# Estimates from a network trained on simulations for known or invented materials (not calculations)

ML-r2SCAN+rVV10 run on SrGd₂Te₄Pb₂S₂ in P1 finished: ΔH_f = -1.45 eV per atom
ML-r2SCAN+U run on Zr3Ga4Ni9O24 in P1 finished: ΔH_f = -1.88 eV per atom